A fitted model's guesses for real and hypothetical materials (not simulated directly):

crystal  symmetry  case  theory  remark  result
SrH2Br2  R-3m  -  ML-HSE06+D3  -  estimated band gap 6.0 eV
CrRbF$_4$ (chromium rubidium fluoride)  C2/c, No. 15  -  ML-r2SCAN+U  -  formation energy -3.1 eV per atom
Zr-Ir-Ga compound Zr$_6$IrGa$_5$  Cmmm, No. 65  -  ML-r2SCAN meta-GGA  -  bulk modulus 124 GPa
non-crystalline Se$_{0.56}$As$_{0.27}$Ge$_{0.17}$  -  -  ML-r2SCAN+rVV10  a learned potential made the glass  formation energy -0.1 eV/atom
ZnCdTe (6.25% Zn)/CdTe, (001) orientation, at the in-plane lattice constant of CdTe  -  -  ML-HSE06 with spin–orbit coupling  this method failed a lab check  hole barrier from the first layer into the second 0.0 eV
Ba2WO4  P-1  N on O's site  ML-r2SCAN with HSE06 band edges  further charges may be stable  transition level above valence band (0/-1) 0.6 eV
Ga7InP8  F-43m  In migration by the interstitial mechanism, charge: 3, path: the easiest  ML-r2SCAN on a learned potential's paths  -  migration barrier 0.9 eV
La$_2$AgSi$_2$ (lanthanum silver silicide)  C2/m, No. 12  (31$\bar{2}$) surface plane  ML-r2SCAN meta-GGA  -  work function 3.2 eV
Mg (0001) on In$_2$O$_3$ (110)  -  -  ML-r2SCAN+rVV10 with HSE06 band edges  this method failed a lab check  electron barrier -0.5 eV
Zn2SiS4  I-4  -  ML-r2SCAN, over all directions  -  mean electron effective mass 0.4 electron masses
non-crystalline aluminum silicon oxynitride (Al$_{0.52}$Si$_{0.48}$O$_{1.613}$N$_{0.085}$)  -  -  ML-r2SCAN+rVV10  a learned potential made the glass  formation energy -2.9 eV/atom
Na$_8$Zr$_7$N$_{12}$ (sodium zirconium nitride)  C2/m, No. 12  neutral vacancy on the N sublattice, nitrogen-rich environment  ML-r2SCAN meta-GGA  -  formation energy 3.0 eV
Ni-Pd compound Ni$_5$Pd$_2$  R$\bar{3}$m, No. 166  (10$\bar{1}$4) surface plane  ML-r2SCAN meta-GGA  -  surface energy 1.9 J/m²
Mo-Co-Ru compound MoCoRu$_2$  P4/mmm, No. 123  (110) surface plane  an ML model of the study of adsorption in HSE06+D4 (starting from r2SCAN's structures)  -  adsorption energy of H by HSE06+D4 -0.9 eV
BiScTiO6  P-31c  -  ML-r2SCAN meta-GGA  -  bulk modulus 166 GPa
BaVNbO6  P-31c  -  ML-r2SCAN meta-GGA  -  shear modulus 37 GPa